ML estimates for real and hypothetical materials (not first-principles results)

1. orthorhombic Cu₂SnTe₃(010)/rhombohedral MgTiO₃(0001) interface: ML-r²SCAN+rVV10 shortest interatomic distance across the interface 2.5 Å
2. rhombohedral CoBO₃ (No. 167): ML-DFT (r2SCAN) energy of cohesion 5.8 eV/atom